Machine-learning estimates, not calculations

baddeleyite (ZrO2), Ti at the Zr position paired with As at the Zr position by ML-predicted HSE06 (remark: shallow levels aren't counted) -> (−2/−4) transition level above the valence band 4.73 eV
bixbyite In2O3 (Ia-3), Ca on In's site next to S on O's site by ML-HSE06 -> complex binding energy (positive means attraction) for (Ca_In–S_O)^{•••} formed from Ca_In′ + S_O^{••••} 2.25 eV
bixbyite Sc2O3, Sn interstitial migration, 4+ charge state by ML-r2SCAN -> migration barrier 2.2 eV
GaN, O at the N position paired with Na at the Ga position by ML-estimated HSE06 -> complex binding energy (positive means attraction) for (Na_Ga–O_N)^{•} formed from Na_Ga^{×} + O_N^{•} 1.04 eV
sinoite (Si2N2O), vanadium interstitial paired with C at the N position by surrogate HSE06 -> complex binding energy (positive means attraction) for (C_N–vanadium_i)^{•} formed from C_N^{×} + vanadium_i^{•} 2.2 eV
MgO, Cl interstitial migration, 1+ charge state by ML-estimated r2SCAN -> migration barrier 1.38 eV
rhombohedral AlLaO3 (R-3c), Ta at the La position paired with Si at the Al position by ML-estimated HSE06 -> complex binding energy (positive means attraction) for (Si_Al–Ta_La)′ formed from Si_Al^{•} + Ta_La′′ 0.39 eV
zinc-blende ZnS, Ag interstitial migration, 2+ charge state by estimated r2SCAN -> migration barrier 0.43 eV